Properties predicted by machine learning for possibly hypothetical materials (not calculations):

crystal & space group & case & functional & four phonon percent of heat carrying phonons scattering \\
\hline
Pr3Hf2O7Cl3 & P21 & at 300 K & ML-r²SCAN & 6.5 \\